ML-r2SCAN+U predicts that KMoO(P2O7) (space group P21/c) has a total magnetic moment per atom of 0.022 Bohr magnetons per atom.
ML-HSE06 predicts that Oᵢ in triclinic FeCa₂Ge₃O₈(OH) (space group P-1) (remark: further charges may be stable) has an E_CBM - E(0/+) of 3.13 eV.